Machine-learning estimates, not calculations

When the In_Zr-K_i pair in monoclinic ZrO2 is calculated with ML-estimated HSE06, the binding energy (positive if they attract) (In_Zr(-1) + K_i(-1) → In_Zr–K_i(-2)) is 0.43 eV.
When a single Sn atom replacing Si and a single Ga atom replacing Si side by side in α-quartz SiO2 [P3221] is calculated with ML-predicted HSE06, the binding energy (positive if they attract) (between neutral defects) is 0.15 eV.
We ran ML-estimated HSE06 on a P_O substitution next to tungsten substituting for titanium in tetragonal SrTiO3 [I4/mcm] and found that its pair binding energy at total charge +1 is 0.5 eV.
We ran ML-predicted HSE06 on substitutional Y on the Ca sublattice beside substitutional N on the F sublattice in cubic CaF2 and found that its binding energy (positive if they attract) (N_F(+1) + Y_Ca(+1) → N_F–Y_Ca(+2)) is -0.43 eV.
We ran estimated HSE06 on a complex of substitutional beryllium on the aluminum sublattice and a lithium atom at an interstitial site in α-Al2O3 and found that its binding energy (positive if they attract) (between neutral defects) is 7.91 eV.
When F incorporated on the O sublattice paired with interstitial vanadium in c-indium(III) oxide is calculated with ML-predicted HSE06, the E_b (F_O^+ + vanadium_i^3+ → (F_O-vanadium_i)^4+, energy released on pairing) is -1.03 eV.
We ran ML-HSE06 on interstitial Co next to interstitial F in 4H-SiC [P63mc] and found that its binding energy for Co_i(+1) + F_i(-1) → Co_i–F_i(0) is 0.95 eV.
When Li on the Zr sublattice and substitutional Al on the Zr site side by side in ZrSiO4 [I41/amd] is calculated with estimated HSE06, the binding energy of the -2 complex is 0.43 eV.
We ran ML-estimated HSE06 on the nearest-neighbour pair of the Ti monovacancy and Hf occupying one Ti site in rutile TiO2 and found that its energy released by the reaction Hf_Ti(0) + v_Ti(-4) → Hf_Ti–v_Ti(-4) is -0.04 eV.
When the F interstitial next to one Na atom in place of a host Mg atom in rock-salt MgO is calculated with estimated HSE06, the binding energy with pair and constituents neutral is 1.49 eV.
We ran ML-predicted HSE06 on a Cu_i interstitial beside Sn on the C site in C [Fd-3m] and found that its binding energy evaluated at mid-gap is 0.01 eV.
We ran ML-predicted HSE06 on As substituting for Hf paired with a C atom occupying an O site in polar orthorhombic HfO2 and found that its complex binding energy with E_F at the host's own trapped hole's level is -0.59 eV.
We ran estimated HSE06 on the 1NN complex of Li occupying one Zn site with the C interstitial in wurtzite ZnO and found that its neutral binding energy is 2.91 eV.
We ran ML-HSE06 on the nearest-neighbour pair of a single P atom replacing O and Sn occupying one Ga site in β-Ga2O3 and found that its reaction energy gain for P_O(+1) + Sn_Ga(+1) → P_O–Sn_Ga(+2) is -0.36 eV.
We ran ML-predicted HSE06 on the Ca_B-Cl_i pair in h-BN [P63/mmc] and found that its binding energy (positive if they attract) (Ca_B(-1) + Cl_i(-1) → Ca_B–Cl_i(-2)) is 0.48 eV.
We ran ML-HSE06 on the P_Al-Sb_Al complex in wurtzite AlN and found that its charge-neutral pair binding energy is 1.23 eV.